Machine-learning estimates, not calculations

At the surrogate HSE level, Sc_B-Ag_B in c-boron nitride shows a complex binding energy for (Ag_B–Sc_B)¹⁻ formed from Ag_B¹⁻ + Sc_B⁰ (energy released on pairing) of 0.46 eV. At the estimated HSE level, Cr_i-Fe_Hf in monoclinic hafnium(IV) oxide shows a complex binding energy for n-type limit, E_F = E_c (energy released on pairing) of 0.04 eV.